Estimated by a model fitted to DFT

When a pair made of a Mg substitutional on W and a vanadium interstitial defect in 2H-WS2 [P63/mmc, hexagonal] is calculated with ML-predicted DFT-HSE06 (remark: shallow levels aren't counted), the transition level above valence band (+1/0) is 0.07 eV.
We ran ML-estimated DFT-HSE06 on a pair made of a Na substitutional on Zr and a Ta substitutional on Zr in monoclinic ZrO2 [P21/c, monoclinic] and found that its binding energy (positive if they attract) (Na_Zr(-3) + Ta_Zr(+1) → Na_Zr–Ta_Zr(-2)) is 0.75 eV.
When a pair made of a Sn substitutional on Al and a H interstitial defect in alpha-Al2O3 [R-3c, rhombohedral] is calculated with ML-estimated DFT-HSE06 (remark: shallow levels aren't counted), the transition level below conduction band (+2/0) is 3.66 eV.
We ran estimated DFT-HSE06 on C on N's site next to Ti on Ga's site in wurtzite GaN [P63mc] (remark: shallow levels aren't counted) and found that its transition level above valence band (+1/0) is 0.11 eV.
We ran estimated DFT-HSE06 on a pair made of an As substitutional on O and a Li substitutional on Hf in monoclinic HfO2 and found that its binding energy (positive if they attract) (between neutral defects) is 6.41 eV.
We ran ML-estimated DFT-HSE06 on a pair made of a F substitutional on O and a Sb substitutional on Zn in zincite (ZnO) and found that its binding energy (positive if they attract) (F_O(+1) + Sb_Zn(+3) → F_O–Sb_Zn(+4)) is -1.63 eV.
When a pair made of a Sn substitutional on Sc and a Te substitutional on O in bixbyite Sc2O3 is calculated with surrogate DFT-HSE06 (remark: shallow levels aren't counted), the transition level above valence band (+1/-1) is 4.29 eV.
We ran ML-predicted DFT-HSE06 on Sb on Al's site next to Zn on Al's site in wurtzite AlN [P63mc] (remark: shallow levels aren't counted) and found that its transition level above valence band (+1/-1) is 4.09 eV.
When migration of the Au interstitial in Ga1 Sb1 [F-43m, cubic] (zinc-blende, -1 charge state) is calculated with ML-DFT-HSE06, the migration barrier is 0.69 eV.
We ran ML-predicted DFT-HSE06 on a pair made of As at a substitutional site and Pd at a substitutional site in diamond cubic Si and found that its binding energy (positive if they attract) (between neutral defects) is 1.06 eV.
When a pair made of an Y substitutional on Si and an O interstitial defect in 4H-SiC is calculated with estimated DFT-HSE06, the binding energy (positive if they attract) (Y_Si(0) + O_i(0) → Y_Si–O_i(0)) is 1.25 eV.
We ran estimated DFT-HSE06 on a pair made of a F substitutional on O and a Lu substitutional on Sn in rutile SnO2 [P42/mnm, tetragonal] (remark: shallow levels aren't counted) and found that its transition level above valence band (+1/0) is 0.38 eV.
We ran surrogate DFT-HSE06 on a pair made of an Al substitutional on Mg and a Na interstitial defect in B1 MgO (remark: shallow levels aren't counted) and found that its transition level below conduction band (+2/0) is 0.21 eV.
We ran ML-estimated DFT-HSE06 on a pair made of an As substitutional on N and a Se substitutional on N in hexagonal BN and found that its binding energy (positive if they attract) (between neutral defects) is 0.61 eV.
When migration of the Ni_Al–V_Al pair in Al1 As1 [F-43m, cubic] (zinc-blende, -2 charge state) is calculated with surrogate DFT-r2SCAN, the migration barrier is 1.9 eV.
We ran surrogate DFT-HSE06 on a pair made of a C substitutional on O and a Cl interstitial defect in hexagonal La2O3 [P-3m1, trigonal] and found that its binding energy (positive if they attract) (C_O(+1) + Cl_i(-1) → C_O–Cl_i(0)) is 1.6 eV.
When migration of the Ti interstitial in ordered In0.5Ga0.5As [P-4m2, tetragonal] (ordered zinc-blende, neutral) is calculated with estimated DFT-HSE06, the migration barrier is 1 eV.
We ran surrogate DFT-HSE06 on a pair made of a Be substitutional on Ge and a Mg substitutional on Ge in α-quartz GeO2 [P3121, trigonal] and found that its binding energy (positive if they attract) (Be_Ge(0) + Mg_Ge(0) → Be_Ge–Mg_Ge(0)) is 2.06 eV.
We ran ML-DFT-HSE06 on a pair made of a Cd substitutional on Ga and a W substitutional on Zn in Ga1 In1 O4 Zn1 [P2/m, monoclinic] (an ordered alloy) and found that its binding energy (positive if they attract) (between neutral defects) is 2.81 eV.
When Ga on S's site next to Nb on Mo's site in 2H-MoS2 [P63/mmc] is calculated with estimated DFT-HSE06, the binding energy (positive if they attract) (Ga_S(+1) + Nb_Mo(-1) + h⁺ → Ga_S–Nb_Mo(+1)) is 0.67 eV.
We ran ML-predicted DFT-HSE06 on a pair made of In at a substitutional site and a Fe interstitial defect in diamond-cubic Ge [Fd-3m, cubic] and found that its binding energy (positive if they attract) (In_Ge(-1) + Fe_i(+1) + h⁺ → In_Ge–Fe_i(+1)) is 0.47 eV.
We ran ML-predicted DFT-HSE06 on B on Be's site next to Ti on Be's site in wurtzite BeO [P63mc] and found that its binding energy (positive if they attract) (B_Be(-3) + Ti_Be(0) → B_Be–Ti_Be(-3)) is 1.87 eV.
We ran ML-predicted DFT-HSE06 on a pair made of a Na interstitial defect and a Na interstitial defect in ZB GaAs and found that its binding energy (positive if they attract) (Na_i(+1) + Na_i(+1) + 2 e⁻ → Na_i–Na_i(0)) is -0.11 eV.
We ran ML-predicted DFT-HSE06 on a pair made of a N substitutional on O and a N substitutional on O in cubic Y2O3 and found that its binding energy (positive if they attract) (Fermi level at mid-gap) is 0.34 eV.